# Learned estimates of DFT results for known or invented materials (not first-principles results)

With an ML model of a dielectric-dependent hybrid+SOC, we obtain for the interface of LaScO3 with SrHf0.5Sn0.5O3 (substrate: Ba0.5Pb0.5GeO3(001)) (remark: this method failed a lab check) a VBO (first layer − the second layer) of 0.77 eV.
With an ML model of a dielectric-dependent hybrid+SOC, we obtain for the interface of β-Al1.5Ga0.5O3 with β-Al0.75In0.25GaO3 (substrate: β-Al1.5Ga0.5O3(−201)) (remark: this method failed a lab check) a VBO (first layer − the second layer) of -0.52 eV.